Surrogate-model predictions

When cubic Na(100) on rhombohedral GeTe(11-20) is calculated with ML-r²SCAN+rVV10 (remark: this method failed a lab check: work of separation), the work of separation is 0.9 J/m². When cubic Ar(110) on cubic K2Se(111) is calculated with ML-r²SCAN+rVV10, the work of separation is 0.1 J/m². We ran ML-r²SCAN+rVV10 on tetragonal Gd2BiO2(101) on hexagonal NbSi2(10-11) and found that its work of separation is 1.8 J/m². When cubic HfN(100) on tetragonal CuPN2(101) is calculated with ML-r²SCAN+rVV10 (remark: this method failed a lab check: work of separation), the work of separation is 2.7 J/m². We ran ML-r²SCAN+rVV10 on hexagonal NbSi2(10-10) on cubic VN(100) and found that its work of separation is 2.2 J/m². We ran ML-r²SCAN+rVV10 on trigonal Ni2In3(10-10) on orthorhombic YSi(001) and found that its work of separation is 2.3 J/m². We ran ML-r²SCAN+rVV10 on cubic BaNbO3(100) on tetragonal TiSb2(110) and found that its work of separation is 1.4 J/m². When orthorhombic WTe2(001) on orthorhombic BaAg2(011) is calculated with ML-r²SCAN+rVV10, the work of separation is 0.8 J/m². When cubic SrMg(110) on tetragonal SrGa4(112) is calculated with ML-r²SCAN+rVV10, the work of separation is 1.4 J/m². When cubic Pd(111) on tetragonal Sr4P2O(001) is calculated with ML-r²SCAN+rVV10 (remark: this method failed a lab check: work of separation), the work of separation is 1.9 J/m². We ran ML-r²SCAN+rVV10 on cubic TbHg(110) on tetragonal GeO2(110) (remark: this method failed a lab check: work of separation) and found that its work of separation is 2.5 J/m². When cubic HfN(100) on cubic TbAs(100) is calculated with ML-r²SCAN+rVV10, the work of separation is 1.4 J/m². We ran ML-r²SCAN+rVV10 on Cmce CoGe2(110) on P6/mmm YbSi2(10-11) and found that its work of separation is 2.4 J/m². We ran ML-r²SCAN+rVV10 on tetragonal NbIr(110) on monoclinic Bi2Se3O10(100) (remark: this method failed a lab check: work of separation) and found that its work of separation is 3.9 J/m². When rhombohedral BiAlO3(11-20) on orthorhombic BaCu2Se2(001) is calculated with ML-r²SCAN+rVV10, the work of separation is 1.1 J/m². We ran ML-r²SCAN+rVV10 on TiO2(112) (I41/amd) on tetragonal LaCuOS(001) and found that its work of separation is 0.8 J/m². When Fm-3m Ca(111) on Fm-3m Co2FeAl(111) is calculated with ML-r²SCAN+rVV10, the work of separation is 3.1 J/m². When orthorhombic ZrSi(010) on cubic TaN(100) is calculated with ML-r²SCAN+rVV10, the work of separation is 2.4 J/m². We ran ML-r²SCAN+rVV10 on Pa-3 PdSb2(110) on Pm-3m HoTl(110) and found that its work of separation is 2.3 J/m². When hexagonal Mo2GaC(10-10) on tetragonal MgF2(110) is calculated with ML-r²SCAN+rVV10 (remark: this method failed a lab check: work of separation), the work of separation is 0.5 J/m². We ran ML-r²SCAN+rVV10 on cubic LaMg(110) on cubic ScPd3(111) and found that its work of separation is 2.8 J/m². We ran ML-r²SCAN+rVV10 on Pnma LaCrO3(001) on P31c Si3N4(10-10) and found that its work of separation is 4.3 J/m². When cubic LaH2(111) on cubic SrMg(110) is calculated with ML-r²SCAN+rVV10, the work of separation is 1 J/m². When orthorhombic CsPbBr3(010) on trigonal Pr2O2Se(01-11) is calculated with ML-r²SCAN+rVV10, the work of separation is 0.6 J/m². We ran ML-r²SCAN+rVV10 on hexagonal NiSb(0001) on cubic TiIr3(110) and found that its work of separation is 4.2 J/m². We ran ML-r²SCAN+rVV10 on hexagonal MoTe2(0001) on orthorhombic SrSi6N8(110) and found that its work of separation is 0.4 J/m². We ran ML-r²SCAN+rVV10 on P-3m1 Er2O2Se(0001) on P41212 SiO2(001) and found that its work of separation is 2 J/m². We ran ML-r²SCAN+rVV10 on tetragonal In(001) on orthorhombic NiSi(011) and found that its work of separation is 1.7 J/m². When monoclinic Al2O3(100) on orthorhombic RuAl2(001) is calculated with ML-r²SCAN+rVV10, the work of separation is 0.4 J/m². When Fe(110) on WSi-terminated W5Si3(110) is calculated with ML-r²SCAN+rVV10 (remark: this method has passed no lab check, and failed one on pairs that react), the work of separation is 4.9 J/m². When K(110) on HfSi2(111) is calculated with ML-r²SCAN+rVV10 (remark: this method has passed no lab check, and failed one on pairs that react), the work of separation is 1.1 J/m². We ran ML-r²SCAN+rVV10 on Pm-3m TiIr3(110) on Fm-3m Cu(110) and found that its work of separation is 4 J/m².